Machine-learning estimates, not calculations

Hf$_2$Ge(211)/BaNbO$_3$(100) by ML-estimated r2SCAN+rVV10 => ideal work of separation (W$_{sep}$) 2.05 J m-2
P213 CoSi(110) on I4/mmm Hf3Te2(001) by ML-estimated r2SCAN+rVV10 => ideal work of separation (W$_{sep}$) 0.5 J m-2
Ni$_3$Si(111)/Ba$_2$CaWO$_6$(001) by ML-estimated r2SCAN+rVV10 (remark: this method failed a lab check: work of separation) => ideal work of separation (W$_{sep}$) 1.39 J m-2
PdTe$_2$(0001)/Li$_2$CeN$_2$(0001) by ML-estimated r2SCAN+rVV10 (remark: this method failed a lab check: work of separation) => ideal work of separation (W$_{sep}$) 0.7 J m-2
Pm-3m NiAl(110) on P63/mmc InGaO3(11-20) by ML-estimated r2SCAN+rVV10 (remark: this method failed a lab check: work of separation) => ideal work of separation (W$_{sep}$) 1.77 J m-2
P63/mmc PtSb(10-11) on Cmcm Zr3AlN(001) by ML-estimated r2SCAN+rVV10 => ideal work of separation (W$_{sep}$) 3.64 J m-2
P-62m TaN(10-11) on Fm-3m YB12(100) by ML-estimated r2SCAN+rVV10 => ideal work of separation (W$_{sep}$) 3.28 J m-2
Sn(100)/Ba$_3$As$_2$O$_8$(0001) by ML-estimated r2SCAN+rVV10 (remark: this method failed a lab check: work of separation) => ideal work of separation (W$_{sep}$) 0.32 J m-2
Mo(100)/BaNiF$_6$(11$\bar{2}$0) by ML-estimated r2SCAN+rVV10 (remark: this method failed a lab check: work of separation) => ideal work of separation (W$_{sep}$) 3.84 J m-2
TaP(001)/CuCrO$_2$(1$\bar{1}$02) by ML-estimated r2SCAN+rVV10 (remark: this method failed a lab check: work of separation) => ideal work of separation (W$_{sep}$) 2.79 J m-2
KAs(001)/MnF$_2$(110) by ML-estimated r2SCAN+rVV10 => ideal work of separation (W$_{sep}$) 0.74 J m-2
MnBi(10$\bar{1}$0)/Ba$_2$SnO$_4$(001) by ML-estimated r2SCAN+rVV10 (remark: this method failed a lab check: work of separation) => ideal work of separation (W$_{sep}$) 0.44 J m-2
V$_2$B$_3$(111)/MoP(10$\bar{1}$0) by ML-estimated r2SCAN+rVV10 => ideal work of separation (W$_{sep}$) 2.7 J m-2
Fm-3m Co(100) on Cmcm Nb2B3(010) by ML-estimated r2SCAN+rVV10 => ideal work of separation (W$_{sep}$) 4.32 J m-2
LuTaO$_4$(010)/LaSeF(0001) by ML-estimated r2SCAN+rVV10 => ideal work of separation (W$_{sep}$) 0.78 J m-2
Fm-3m Cu(111) on R-3m AgInO2(01-12) by ML-estimated r2SCAN+rVV10 (remark: this method failed a lab check: work of separation) => ideal work of separation (W$_{sep}$) 1.51 J m-2
CaAgAs(0001)/RbNdS$_2$(0001) by ML-estimated r2SCAN+rVV10 => ideal work of separation (W$_{sep}$) 0.7 J m-2
Ru(0001) on N-ended Ti3AlN(111) (antiperovskite structure) by ML-estimated r2SCAN+rVV10 (remark: this method has passed no lab check, and failed one on pairs that react) => separation work 4.51 J m-2
NbC(100)/CeO$_2$(110) by ML-estimated r2SCAN+rVV10 (remark: this method failed a lab check: work of separation) => ideal work of separation (W$_{sep}$) 1.59 J m-2
CuSe$_2$(010)/Ni$_3$N(11$\bar{2}$1) by ML-estimated r2SCAN+rVV10 => ideal work of separation (W$_{sep}$) 1.99 J m-2
ZrNi$_3$(10$\bar{1}$0)/B(10$\bar{1}$1) by ML-estimated r2SCAN+rVV10 (remark: this method failed a lab check: work of separation) => ideal work of separation (W$_{sep}$) 4.75 J m-2
LaS(100)/PdTe$_2$(0001) by ML-estimated r2SCAN+rVV10 => ideal work of separation (W$_{sep}$) 1.38 J m-2
PtGe$_2$(010)/SrTl(110) by ML-estimated r2SCAN+rVV10 => ideal work of separation (W$_{sep}$) 1.85 J m-2
NiMnSb(110)/LaOCl(001) by ML-estimated r2SCAN+rVV10 (remark: this method failed a lab check: work of separation) => ideal work of separation (W$_{sep}$) 0.43 J m-2